an ML model of the study of a defect (r2SCAN+rVV10, against HSE06's band edges, with one trapped carrier's self-interaction removed) predicts that interstitial H in ZnInAsSe (space group R3m) (remark: further charges may be stable) has a mid-gap defect formation energy in the most favourable chemical-potential limit of 1.51 eV. ML-r2SCAN with HSE06 band edges gives a chlorine atom occupying an oxygen lattice site (ClO) in trigonal PtCaTeO<sub>6</sub> (space group P-31c) (in the growth environment that most promotes this defect) (remark: further charges may be stable) a defect formation energy at mid-gap of 2.59 eV. ML-r2SCAN with HSE06 band edges gives a nitrogen atom occupying an oxygen lattice site (NO) in orthorhombic Li<sub>4</sub>GeO<sub>4</sub> (space group Cmcm) (in the growth environment that most promotes this defect) (remark: further charges may be stable) a defect formation energy at mid-gap of 2.57 eV. ML-r2SCAN with HSE06 band edges predicts that a magnesium interstitial (Mg<sub>i</sub>) in hexagonal Ta<sub>6</sub>Sr<sub>3</sub>Si<sub>4</sub>O<sub>26</sub> (space group P-62m) (in the growth environment that most promotes this defect) (remark: further charges may be stable) has a defect formation energy at mid-gap of -2.21 eV. ML-r2SCAN with HSE06 band edges gives a hydrogen interstitial (H<sub>i</sub>) in tetragonal Ga<sub>2</sub>ZnSe<sub>4</sub> (space group I-4) (in the growth environment that most promotes this defect) (remark: further charges may be stable) a defect formation energy at mid-gap of 1.60 eV. ML-r2SCAN with HSE06 band edges gives a fluorine atom occupying an oxygen lattice site (FO) in cubic Hf<sub>2</sub>La<sub>2</sub>O<sub>7</sub> (space group Fd-3m) (in the growth environment that most promotes this defect) (remark: further charges may be stable) a defect formation energy at mid-gap of -1.19 eV. ML-r2SCAN with HSE06 band edges predicts that a tellurium monovacancy (VTe) in orthorhombic IrSiTe (space group Pbca) (in the growth environment that most promotes this defect) (remark: further charges may be stable) has a defect formation energy at mid-gap of 3.11 eV. ML-r2SCAN with HSE06 band edges gives a gallium atom occupying a phosphorus lattice site (GaP) in orthorhombic BiPdNiCs<sub>4</sub>P<sub>3</sub> (space group Amm2) (in the growth environment that most promotes this defect) (remark: further charges may be stable) a defect formation energy at mid-gap of 1.07 eV. ML-r2SCAN with HSE06 band edges predicts that an oxygen self-interstitial (O<sub>i</sub>) in monoclinic ScLaP<sub>2</sub>O<sub>8</sub> (space group P2/m) (in the growth environment that most promotes this defect) (remark: further charges may be stable) has a defect formation energy at mid-gap of 2.61 eV. ML-r2SCAN with HSE06 band edges predicts that a copper atom occupying an indium lattice site (CuIn) in orthorhombic InLaSrO<sub>4</sub> (space group Pca2<sub>1</sub>) (in the growth environment that most promotes this defect) (remark: further charges may be stable) has a defect formation energy at mid-gap of 0.39 eV. ML-r2SCAN+rVV10 with HSE06 band edges predicts that As on Se's site in NaSrSbSe3 (space group P1) (in the growth that favours it most) (remark: further charges may be stable) has a defect formation energy at mid-gap of 1.07 eV. ML-r2SCAN with HSE06 band edges gives Br on S's site in Na2S (space group Fm-3m) (in the growth that favours it most) (remark: further charges may be stable) a defect formation energy at mid-gap of -0.73 eV. an ML model of the study of a defect (r2SCAN+rVV10, against HSE06's band edges) gives a lanthanum atom occupying an indium lattice site (LaIn) in cubic ordered In<sub>0.25</sub>Al<sub>0.75</sub>Sb (space group P-43m) (remark: further charges may be stable) a mid-gap defect formation energy in the most favourable chemical-potential limit of 2.48 eV. ML-r2SCAN with HSE06 band edges predicts that a lithium atom occupying a zinc lattice site (LiZn) in monoclinic Zn<sub>3</sub>As<sub>2</sub>O<sub>8</sub> (space group P2<sub>1</sub>/c) (in the growth environment that most promotes this defect) (remark: further charges may be stable) has a defect formation energy at mid-gap of 0.96 eV. ML-r2SCAN with HSE06 band edges predicts that a lanthanum atom occupying a calcium lattice site (LaCa) in orthorhombic Ca<sub>2</sub>Si (space group Pnma) (in the growth environment that most promotes this defect) (remark: further charges may be stable) has a defect formation energy at mid-gap of 0.02 eV. ML-r2SCAN with HSE06 band edges gives a nitrogen atom occupying an oxygen lattice site (NO) in triclinic ordered Hf<sub>0.25</sub>Ti<sub>0.75</sub>O<sub>2</sub> (space group P-1) (in the growth environment that most promotes this defect) (remark: further charges may be stable) a defect formation energy at mid-gap of 2.24 eV. ML-r2SCAN+rVV10 with HSE06 band edges gives a lanthanum atom occupying an iron lattice site (LaFe) in monoclinic Fe<sub>2</sub>BaS<sub>4</sub> (space group P2/c) (in the growth environment that most promotes this defect) (remark: further charges may be stable) a defect formation energy at mid-gap of 2.18 eV. ML-r2SCAN+rVV10 with HSE06 band edges predicts that a vanadium atom occupying an indium lattice site in hexagonal InSb (space group P6<sub>3</sub>mc) (in the growth environment that most promotes this defect) (remark: further charges may be stable) has a defect formation energy at mid-gap of 1.27 eV. ML-r2SCAN with HSE06 band edges predicts that a barium self-interstitial (Ba<sub>i</sub>) in tetragonal Mg<sub>3</sub>Sr<sub>2</sub>Ba<sub>4</sub>O<sub>9</sub> (space group P4/mmm) (in the growth environment that most promotes this defect) (remark: further charges may be stable) has a defect formation energy at mid-gap of 2.21 eV. ML-r2SCAN with HSE06 band edges gives a tellurium monovacancy (VTe) in tetragonal AlCuTe<sub>2</sub> (space group I-42d) (in the growth environment that most promotes this defect) (remark: further charges may be stable) a defect formation energy at mid-gap of 2.60 eV. ML-r2SCAN with HSE06 band edges predicts that a nitrogen atom occupying an oxygen lattice site (NO) in monoclinic Nb<sub>3</sub>CuO<sub>8</sub> (space group P2<sub>1</sub>/c) (in the growth environment that most promotes this defect) (remark: further charges may be stable) has a defect formation energy at mid-gap of 2.89 eV. an ML model of the study of a defect (r2SCAN, against HSE06's band edges, with one trapped carrier's self-interaction removed) predicts that a calcium atom occupying a lanthanum lattice site (CaLa) in tetragonal Bi<sub>2</sub>LaO<sub>4</sub>Cl (space group P4/mmm) (remark: further charges may be stable) has a mid-gap defect formation energy in the most favourable chemical-potential limit of 0.75 eV. ML-r2SCAN with HSE06 band edges predicts that lanthanum on the tantalum site (LaTa) in monoclinic TaLaSrO<sub>5</sub> (space group C2/c) (in the growth environment that most promotes this defect) (remark: further charges may be stable) has a defect formation energy at mid-gap of 1.08 eV. ML-r2SCAN with HSE06 band edges predicts that a lanthanum atom occupying a strontium lattice site (LaSr) in monoclinic SrSiN<sub>2</sub> (space group P2<sub>1</sub>/c) (in the growth environment that most promotes this defect) (remark: further charges may be stable) has a defect formation energy at mid-gap of 0.12 eV.